Note: every value here is a machine-learned estimate of the named method's result; none was calculated or measured. Some random noise has been added.

ML-r²SCAN+rVV10 puts the work of separation for an interface holding 1.3e15 N atoms per square centimetre between Au(001) and TiSi(110) (FeB type) (remark: this method has passed no lab check, and failed one on pairs that react) at about 1.6 J m⁻².
If ML-DFT (r2SCAN) is used for Ag(001)/SrO(001) (rock salt type) with Mn at 1.12 monolayer coverage between film and substrate (remark: not checked against measurements), the resulting relaxed separation work is 2.0 J m⁻².
Q: What is the ML-r²SCAN+rVV10 relaxed film-substrate work of separation for Ag(111) bonded to TiSi₂(001) (C49 structure) with 6.3e14 B atoms per square centimetre in between (remark: this method has passed no lab check, and failed one on pairs that react)? A: 1.96 J m⁻².
The relaxed work of separation (impurity left on the energetically preferred surface) that ML-DFT (r2SCAN) assigns to the Fe(110)/Pd-terminated PdCoO₂(0001) (delafossite type) boundary decorated with Mg at a coverage of 1/3 ML (remark: not checked against measurements) is 2.6 J m⁻².
ML-DFT (r2SCAN) puts the interfacial work of separation (both surfaces relaxed, impurity retained by the one that binds it more strongly) for the Ir(111)/MoB₂(011̄2) (rhombohedral MoB₂ type) interface after the addition of Mn at a dose of 1.0e15 cm^-2 (remark: not checked against measurements) at about 4.78 J m⁻².
[ML-r²SCAN+rVV10] The work of separation after relaxation for La(111)/B-terminated ZrB₂(0001) (aluminium diboride type) with 7.7 atoms of Cl per square nanometre between film and substrate (remark: this method has passed no lab check, and failed one on pairs that react) is 3.68 J m⁻².
Within the ML-r²SCAN+rVV10 approximation, the impurity-modified work of separation for Al₃Sc(111)/Ti-terminated TiB₂(0001) (aluminium diboride type) with Cl at a dose of 1.2e15 cm^-2 between film and substrate (remark: this method has passed no lab check, and failed one on pairs that react) takes the value 0.71 J m⁻².
In the ML-DFT (r2SCAN) description of Pt(111) deposited over 9.0 atoms/nm² of B on CaF₂(111) (fluorite type) (remark: not checked against measurements), the separation energy per unit area (after relaxation, impurity kept on the side that minimizes the energy) is 0.7 J m⁻².
The ML-r²SCAN+rVV10 data give the separation energy per unit area (after relaxation, impurity kept on the side that minimizes the energy) for Ni(001) on LiGaO₂(010) (β-NaFeO2 type) with 3/4 ML of N trapped beneath the film (remark: this method failed a lab check: a work of adhesion's change between two substrates) as 0.8 J m⁻².
Within ML-DFT (r2SCAN), the relaxed separation work for the interface between Ag(111) and InTaO₄(010) (wolframite type) containing Cl impurities at 1.0e15 cm⁻² (remark: not checked against measurements) comes to about 0.1 J m⁻².
When the Ca(111)/Al-terminated Ti₂AlC(0001) (211 MAX type) boundary decorated with 4.1 F atoms per square nanometre (remark: not checked against measurements) is treated with ML-DFT (r2SCAN), the film-substrate work of separation (including relaxation, with the impurity remaining on the surface where it is more stable) is 1.26 J m⁻².
With exchange and correlation described by ML-DFT (r2SCAN), the impurity-modified work of separation for an overlayer of Pb(111) on AlF₃(011̄2) (rhombohedral trifluoride type) with 8.3e14 B atoms per square centimetre at the buried interface (remark: not checked against measurements) is 0.2 J m⁻².
